Estimates, from a fitted model

Table. ML-estimated mean atomic volume [Å³ per atom].
K2PuCl4O2, 25
Np-Os-Fe compound NpOs1.85Fe0.15, 17.5
La5.97Nd0.03UO12 (lanthanum neodymium uranium oxide), 16.7
NaCeP1.84U0.16H2CO7, 12.1
NpCuAs2 (neptunium copper arsenide), 18.7
PuP2, 19.4
PuCrMoIO7, 15.6
UTlCuSe3, 26
OU3Sb5, 25
U3Na6Mo5O27, 15.4
Ce-U-Co-Sn compound Ce3U3Co4Sn7, 22
LiUSbH8O10, 10.4
UTl3Cu4Te6 (uranium thallium copper telluride), 27
Th-In-Pd compound ThIn2Pd, 23